Estimated by a model fitted to DFT

At the ML-estimated HSE06 level, a Cd_Hf substitution next to W substituting for Hf in HfO2 (space group Pca21) shows a pair binding energy (Cd_Hf(0) + W_Hf(+2) → Cd_Hf–W_Hf(+2)) of 0.4 eV.
According to ML-HSE06, a complex of Ag at a Hf site and Y replacing a Zr atom in HfZrO4 (space group Pc) (an ordered alloy) has a binding energy for E_F pinned at the conduction band's bottom of -0.3 eV.
At the ML-HSE06 level, the first-neighbour pair formed by the O-on-Si substitution and substitutional Mo on the C site in 3C-SiC shows a binding energy (Fermi level at mid-gap) of 2.31 eV.
At the ML-predicted DFT-HSE06 level, substitutional As adjacent to a vanadium interstitial defect in Si-I shows a binding energy (positive if they attract) (As_Si(+1) + vanadium_i(0) + e⁻ → As_Si–vanadium_i(0)) of 0.49 eV.
According to ML-estimated HSE06, an extra Cl atom between lattice sites adjacent to a single C atom replacing O in alpha-Al2O3 (space group R-3c) has a binding energy associated with C_O(-1) + Cl_i(0) → C_O–Cl_i(-1) of 1.84 eV.
At the estimated HSE06 level, Cu on Be's site next to Li on Be's site in wurtzite BeO (space group P63mc) shows a binding energy of the complex formed via Cu_Be(+1) + Li_Be(0) → Cu_Be–Li_Be(+1) of 0.44 eV.
According to surrogate HSE06, N on O's site next to Sn on Ge's site in rutile GeO2 has a complex binding energy for total charge +5 of 0.04 eV.
At the estimated HSE06 level, the Be_Mo-Cl_S pair in molybdenite (MoS2) (space group P63/mmc) shows a binding energy for Be_Mo(-1) + Cl_S(+1) → Be_Mo–Cl_S(0) of 1.32 eV.
According to ML-HSE06, the Zn_Ga-Cr_i pair in CuAu-I ordered InGaAs2 (space group P-4m2) (an ordered alloy) has a complex binding energy for total charge +1 of 0.79 eV.
According to estimated HSE06, an empty O lattice site with the Sc-on-Ga substitution as its nearest neighbour in β-Ga2O3 has a binding energy (positive if they attract) (between neutral defects) of -0.17 eV.
According to estimated HSE06, a complex of a Co interstitial and a Li interstitial in zinc-blende GaP (space group F-43m) has a binding energy (positive if they attract) (Co_i(0) + Li_i(+1) → Co_i–Li_i(+1)) of 0.16 eV.
According to surrogate HSE06, Al at an In site next to F on the P site in zinc-blende InP has a binding energy (positive if they attract) (Fermi level at mid-gap) of 0.27 eV.
According to ML-HSE06, a complex of a vacancy on the Ga site and an extra, interstitial Co atom in wurtzite GaN has a defect-pair binding energy for v_Ga(0) + Co_i(+2) → v_Ga–Co_i(+2) of 3.29 eV.
At the ML-predicted HSE06 level, the Cl_N-Zr_Al complex in wurtzite AlN (space group P63mc) shows an energy released by the reaction Cl_N(+2) + Zr_Al(+1) → Cl_N–Zr_Al(+3) of -1.13 eV.
At the ML-HSE06 level, As on N's site next to a vacancy of N in β-Si3N4 shows a binding energy associated with As_N(0) + v_N(-3) → As_N–v_N(-3) of 1.73 eV.
According to ML-predicted HSE06, a single Y atom replacing Zn adjacent to a single Fe interstitial in crystalline InGaZnO4, with Ga and Zn ordered in rows has a fixed-charge binding energy (q = +2) of -0.3 eV.